Estimates only: a machine-learned model predicted what each named method would give, and no value below is a calculation or measurement. Some random noise has been added.

The work of separation (relaxed, with the impurity staying on whichever surface gives the lower energy) for Cr(110) in contact with antifluorite-type Na2O(111) across an interface containing O at a dose of 5.8e14 cm^-2 (remark: not checked against measurements), according to ML-estimated r2SCAN, is about 0.40 J/m².
The table lists the ML-estimated r2SCAN relaxed separation work (lower of the values for leaving the impurity on the film or on the substrate) for an overlayer of Pt(111) on rutile-type RuO2(110) with a sheet density of 5.1e14 O atoms per cm² at the buried interface (remark: not checked against measurements) as 1.0 J/m².
The relaxed work of separation for the Pt(111)/andalusite-type Al2SiO5(101) boundary decorated with S at a coverage of 0.42 ML (remark: not checked against measurements), according to ML-estimated r2SCAN, is 0.10 J/m².
The entry for Pd(111)/In2O3(11-20) (corundum structure) with 0.43 ML of N between film and substrate (remark: this method failed a lab check: a work of adhesion's change between two substrates) records the ML-estimated r2SCAN+rVV10 interfacial work of separation (both surfaces relaxed, impurity retained by the one that binds it more strongly) as 1.0 J/m2.
Modelling a layer of Pd(001) on a substrate of PtCoO2(01-12) (delafossite structure) with 8.7 atoms/nm² of H sandwiched between them (remark: not checked against measurements) with ML-estimated r2SCAN, one finds that the impurity-modified work of separation is 1.43 J/m².
Note that the ML-estimated r2SCAN+rVV10 film-substrate work of separation (including relaxation, with the impurity remaining on the surface where it is more stable) for the Ba(110)/B-ended VB2(0001) (aluminium diboride structure) boundary decorated with 9.0 atoms/nm² of C (remark: this method has passed no lab check, and failed one on pairs that react) is 2.1 J/m2.
Here the work of separation after relaxation for an overlayer of Al(001) on Al-ended aluminium diboride-type AlB2(0001) with Mn impurities at 9.7e14 cm⁻² at the buried interface (remark: not checked against measurements) is given by ML-estimated r2SCAN as about 3.4 J/m2.
Result for a layer of Pd(111) on a substrate of wurtzite-type ZnO(11-20) with O at a dose of 1.3e15 cm^-2 sandwiched between them (remark: not checked against measurements), ML-estimated r2SCAN level, work of separation (relaxed, with the impurity staying on whichever surface gives the lower energy): 0.8 J/m2.
